{"compound": "V2CdCuO7", "space_group": "No. 227", "system": "Cl-on-O substitution", "method": "ML-r²SCAN with HSE06 band edges", "remark": "further charges may be stable", "trap level Et − Ev (+/0) [eV]": 2.16}
{"compound": "Zn2Si2SbAs3", "space_group": "I-42d", "system": "interstitial Zn", "method": "ML-r²SCAN with HSE06 band edges", "remark": "further charges may be stable", "trap level Et − Ev (+/0) [eV]": 0.96}
{"compound": "AgCuCdSiSe4", "space_group": "No. 82", "system": "Zn-on-Cu substitution", "method": "ML-r²SCAN with HSE06 band edges", "remark": "further charges may be stable", "trap level Et − Ev (+/0) [eV]": 1.33}
{"compound": "W3Te2Se4", "space_group": "No. 187", "system": "Sb-on-Te substitution", "method": "ML-DD-RSH-CAM", "remark": "further charges may be stable", "trap level Et − Ev (+/0) [eV]": 0.07}